Note: every value here is a machine-learned estimate of the named method's result; none was calculated or measured. Some random noise has been added.

Property: binding energy (cost of moving the two defects far apart, all species neutral); system: the vanadium-on-Ge substitution and the W_Ge substitutional defect on neighbouring sites in SiGe (F-43m); estimated HSE06 value: about 1.5 eV.
The predicted film-substrate work of separation (including relaxation, with the impurity remaining on the surface where it is more stable) for the interface between W(110) and LaAlO3(10-14) (rhombohedral perovskite structure) containing N at a coverage of 0.83 ML (remark: not checked against measurements), using estimated r2SCAN, is 0.5 J/m2.
If estimated HSE06 is used for SiGe, ordered as zinc blende (the real alloy is random) with the Nb_Si substitutional defect sitting right next to substitutional Bi on the Ge site, the resulting binding energy (neutral pair relative to its separate neutral parts, positive if bound) is 1.3 eV.
In estimated r2SCAN+rVV10, the relaxed work of separation (cost per unit area of detaching the film, with the impurity on the more favourable face) associated with the Cd(0001)/β-YF3-type YF3(010) stack with F at an areal density of 6.0 nm^-2 between the layers (remark: this method failed a lab check: a work of adhesion's change between two substrates) is 0.64 J/m2.
The estimated HSE06 prediction for the binding energy (cost of moving the two defects far apart, all species neutral) of a pair of adjacent defects in crystalline InGaZnO4, with Ga and Zn ordered in rows comprising interstitial N and Ge on the Zn sublattice is 2.60 eV.
In this work, the defect binding energy (pair and separate parts all uncharged, positive means bound) for monolayer WS2 containing O occupying one S site and a single Br atom replacing S as nearest neighbours at the estimated HSE06 level is 0.7 eV.
The estimated HSE06 value of the complex binding energy (sum of the two neutral formation energies minus that of the neutral pair) for a pair of adjacent defects in monolayer MoSe2 comprising an extra vanadium atom on the monolayer and one C atom in place of a host Se atom is 2.2 eV.
In the case of interstitial Pd held at a vacancy decorated with three Al on adjacent substitutional sites in silicon (remark: all defects neutral), the binding energy of the added interstitial from estimated HSE06 is 2.6 eV.
The table lists the estimated HSE06 pair binding energy for Pd occupying one Ge site immediately neighbouring Ca at a site normally held by Si in SiGe, ordered as zinc blende (the real alloy is random) (remark: all defects neutral) as about 1.9 eV.
Evaluating the pair binding strength (energy by which the neutral pair lies below its separate neutral constituents) for polar orthorhombic HfO2 with Bi on the Hf sublattice sitting right next to the Co interstitial with estimated HSE06 gives 1.79 eV.
Turning to a single Co interstitial and Cu occupying one Si site side by side in Si (remark: all defects neutral), the estimated HSE06 pairwise binding energy amounts to about 1.5 eV.
The estimated r2SCAN+rVV10 functional places the relaxed separation energy per unit area for the Au(111)/rutile-type OsO2(110) stack with Ti at 4.3 atoms per nm² between the layers (remark: this method has passed no lab check, and failed one on pairs that react) at 2.0 J/m².
